# Neural-network predictions for possibly hypothetical materials

According to ML-r2SCAN meta-GGA, Fe2Pd2Pt in Immm has a least unscreened plasma energy over polarisations of 5.15 eV. At the ML-r2SCAN meta-GGA level, S2Zn3Co4Sn in P-4m2, no. 115 shows a least unscreened plasma energy over polarisations of 1.36 eV. According to ML-r2SCAN meta-GGA, Fe3Rh4F in R-3m has a least unscreened plasma energy over polarisations of 2.30 eV. According to ML-r²SCAN+rVV10, the yttrium hafnium selenide YHfSe in I4/mmm, no. 139 has a least unscreened plasma energy over polarisations of 2.21 eV. According to ML-r2SCAN meta-GGA, FeCu5Al6 in Cmmm has a least unscreened plasma energy over polarisations of 4.15 eV. According to ML-r2SCAN meta-GGA, V6CP2Se3 in P4mm has a least unscreened plasma energy over polarisations of 0.73 eV. According to ML-r²SCAN+U, the chromium rhodium sulfide CrRhS4 in I41md, no. 109 has a least unscreened plasma energy over polarisations of 1.55 eV. At the ML-r2SCAN meta-GGA level, Y26Cu8NiRu3 intermetallic in Amm2, no. 38 shows a least unscreened plasma energy over polarisations of 1.32 eV. According to ML-r2SCAN meta-GGA, LaLi3Ag2 intermetallic in P6/mmm, no. 191 has a least unscreened plasma energy over polarisations of 3.14 eV. According to ML-r2SCAN meta-GGA, the copper silver germanide Cu2Ag8Ge in Immm, no. 71 has a least unscreened plasma energy over polarisations of 5.72 eV. At the ML-r2SCAN meta-GGA level, CaGd2IrZn intermetallic in P4/mmm, no. 123 shows a least unscreened plasma energy over polarisations of 2.66 eV. According to ML-r2SCAN meta-GGA, La2NbGa2Si3Pd2 in P6/mmm has a least unscreened plasma energy over polarisations of 2.02 eV.